# Learned estimates of DFT results

| Formula | Theory | Remark | Formation energy [eV/atom] |
|---|---|---|---|
| As-Te glass (47 at.% Te, balance As) | ML-r2SCAN+rVV10 | a learned potential made the glass | 0.13 |
| silicon hafnium magnesium oxide glass (Si0.65Hf0.27Mg0.08O1.92) | ML-r2SCAN+rVV10 | a learned potential made the glass | -3.14 |
| Co-Sr glass (28 at.% Sr, balance Co) | ML-DFT-r2SCAN | a learned potential made the glass | 0.14 |
| Al-H glass (45 at.% H, balance Al, ρ = 1.986 g/cm³) | ML-r2SCAN+rVV10 | a learned potential made the glass | -0.04 |